Machine-learning estimates for possibly hypothetical materials (not first-principles results):

Within ML-DFT-r2SCAN, the (011) surface of RuMn2Si3 [P212121] is found to have a surface energy of 1.8 J/m². monoclinic Mg2 Np1 Pu1 S4 [P2/m, no. 10] was studied in ML-DFT-HSE06, where its predicted band gap equals 0.6 eV. the PdH/GaN(10-10) contact was studied in ML-DFT-r2SCAN, where its interface energy equals 0.8 J/m². monoclinic Al1 Mg1 N3 Sr2 [Cm, no. 8] was studied in ML-DFT-r2SCAN, where its mean electron effective mass equals 0.4 electron masses. Within ML-r²SCAN+rVV10 with HSE06 band edges, PbS(100) grown on KTaO₃(110) is found to have a valence offset (film less substrate) of 3.0 eV. a largely disordered AlHf gate on HfO₂ was studied in ML-DFT-r2SCAN (remark: a learned potential made the glass), where its unrelaxed work of separation equals 3.2 J/m². Within ML-r²SCAN+rVV10 with HSE06 band edges, In replacing Cd in monoclinic Cd1 Cu2 Ge1 Se2 Te2 [C2, no. 5] (remark: further charges may be stable) is found to have a transition level above valence band (+1/0) of 0.8 eV. Within ML-r²SCAN+rVV10, SrMg(110) with a ZnGa₂Se₄(001) overlayer (remark: this method failed a lab check) is found to have a work of separation of 1.9 J/m². Within ML-r²SCAN+rVV10, triclinic C₁₅H₁₆INS [P-1, no. 2] is found to have a hole mass of 8 m_e. Within ML-DFT-HSE06, the (112) surface of Ca6C4N7Cl3 [P1] (from the bulk band edges) is found to have an ionization potential of 4.9 eV. two-layer CuF(OH) was studied in ML-r²SCAN+rVV10 (remark: this method failed a lab check), where its work of separation equals 0.86 J/m². Ag(001) on Ni₂B(101) was studied in ML-r²SCAN+rVV10 (remark: this method failed a lab check), where its work of separation equals 2.7 J/m². amorphous 20.5In₂O₃-36.1SnO₂-27.7SiO₂-15.7MgO (mol%) was studied in ML-r²SCAN+rVV10 (remark: a learned potential made the glass), where its Young's modulus equals 105 GPa. the triclinic Fr1 Li12 O12 Se2 Te2 Tl1 (010) surface [P-1, no. 2] was studied in ML-DFT (LDA), where its ionization potential equals 4.5 eV. Within ML-r²SCAN with HSE06 band edges, W replacing Ta in thoreaulite (SnTa₂O₆) (in the growth that favours it most) (remark: further charges may be stable) is found to have a formation energy with Fermi level in mid gap of 0.4 eV. Within ML-r²SCAN+rVV10 with HSE06 band edges, a missing Se atom in tetragonal silver gallium selenide (AgGaSe₂) [I-42d, no. 122] (in the growth that favours it most) (remark: further charges may be stable) is found to have a formation energy with Fermi level in mid gap of 1.8 eV. an Au(110)/TaVO₅(100) Schottky contact was studied in ML-r²SCAN+rVV10 with HSE06 band edges (remark: this method failed a lab check), where its electron barrier equals 0.0 eV. rhombohedral As1 Sb1 Te2 Y3 Zr1 [R3m, no. 160] was studied in ML-DFT-r2SCAN, where its formation energy equals -1.5 eV per atom. amorphous Er0.7Hf0.3O1.65 on monolayer WS2 was studied in ML-r²SCAN with hybrid band edges (remark: a learned potential made the glass; this method failed a lab check; 4f levels left out), where its electron barrier equals 2.9 eV. Within an ML model of a dielectric-dependent hybrid with spin–orbit coupling, β-Al₁.₂₅In₀.₂₅Ga₀.₅O₃/β-Ga₁.₂₅Al₀.₇₅O₃, pseudomorphic on β-Al₀.₇₅In₀.₅Ga₀.₇₅O₃(−201) (remark: this method failed a lab check) is found to have an electron barrier from the first layer into the second of -0.2 eV. Ca2Eu3B10F40 [P21/c] was studied in ML-DFT-r2SCAN, where its hole mass equals 48 m_e. The (100) surface of Rb2ZnPb2Br2O3 [C2/m] was studied in ML-DFT-r2SCAN, where its ionization potential equals 5.3 eV. a-Si₂₈Ge₁₃Sb₇Se₅₂ was studied in ML-r²SCAN+rVV10 (remark: a learned potential made the glass), where its Young's modulus equals 23 GPa. The (102) surface of La5InGe2 [I4/mcm] was studied in ML-DFT-r2SCAN, where its work function equals 2.9 eV. the monoclinic Fe1 Se5 U2 (10-1) surface [C2/c, no. 15] (from the bulk band edges) was studied in ML-DFT-HSE06, where its ionization potential equals 5.7 eV. Within ML-r²SCAN+D3, a-Si₂₆Sb₂₉S₂₆Se₁₉ (remark: a learned potential made the glass) is found to have a formation energy of -0.3 eV/atom. Within ML-DFT-r2SCAN, Zn3CdGa12As12S4 [P1] (temperature: 300) is found to have a mean lattice thermal conductivity with one isotope of each element at 300 K by the Boltzmann equation in r2SCAN of 12 W/(m K). orthorhombic Ag3 Cs1 Er2 Se5 [Cmcm, no. 63] was studied in ML-r²SCAN+rVV10, where its shear modulus equals 25 GPa. Within ML-DFT-PBEsol, Ca2Y2Ga20TePt [Pmmm] is found to have a resistivity at 300 K of 35 μΩ cm. Within ML-DFT-r2SCAN, trigonal Al1 Fe4 Mn7 [P-3m1, no. 164] is found to have a resistivity at 300 K of 73 μΩ cm. Within ML-DFT-r2SCAN, the ScPd₂Ga/GaN(000-1) contact is found to have an interface energy of 0.7 J/m². cubic Cr1 Cs1 H6 Sr1 [F-43m, no. 216] was studied in ML-DFT-r2SCAN, where its predicted band gap equals 3.2 eV.